Surrogate-model predictions

{"formula": "sillenite-type Bi12SiO20(100)/tetragonal Ba2OTe(001) junction", "xc": "surrogate r²SCAN+rVV10", "interface separation energy [J/m2]": 0.64}